Estimated by a model fitted to DFT

At the ML-estimated r²SCAN+rVV10 level, hexagonal Li3As(10-10) covered by monoclinic In2Ge2O7(010) shows a work of separation of 1.7 J/m².
According to ML-estimated r²SCAN+rVV10, Imma BaAg2(011) on F-43m GaAs(110) (remark: this method failed a lab check: work of separation) has a work of separation of 1.1 J/m².
According to ML-estimated r²SCAN+rVV10, monoclinic As2Se3(010) covered by cubic Fe(110) (remark: this method failed a lab check: work of separation) has a work of separation of 2.1 J/m².
At the ML-estimated r²SCAN+rVV10 level, high-temperature hexagonal BaAl2O4(0001) covered by trigonal SrGeTeO6(11-20) shows a work of separation of 2.1 J/m².
At the ML-estimated r²SCAN+rVV10 level, monoclinic MoO2(100) covered by hexagonal Mg(10-11) shows a work of separation of 1.9 J/m².
According to ML-estimated r²SCAN+rVV10, zircon-type CaCrO4(101) covered by high-temperature BaGeO3(001) has a work of separation of 0.9 J/m².
At the ML-estimated r²SCAN+rVV10 level, trigonal MgBr2(0001) covered by D03 Fe3Si(100) (remark: this method failed a lab check: work of separation) shows a work of separation of 0.2 J/m².
At the ML-estimated r²SCAN+rVV10 level, the Pt-terminated PtCoO2(0001)/Cd(0001) interface (remark: this method has passed no lab check, and failed one on pairs that react) shows a work of separation of 3.4 J/m².
According to ML-estimated r²SCAN+rVV10, Pm-3m Ti3InN(100) on Fdd2 Ba3P4(100) (remark: this method failed a lab check: work of separation) has a work of separation of 2.6 J/m².
At the ML-estimated r²SCAN+rVV10 level, tetragonal NbPd3(101) covered by rhombohedral Sb(01-15) shows a work of separation of 2.9 J/m².
At the ML-estimated r²SCAN+rVV10 level, rhombohedral Sb2Te3(0001) covered by cubic PrB6(111) (remark: this method failed a lab check: work of separation) shows a work of separation of 0.4 J/m².
According to ML-estimated r²SCAN+rVV10, I4/m Ti4O5(101) on Im-3m W(110) has a work of separation of 4.1 J/m².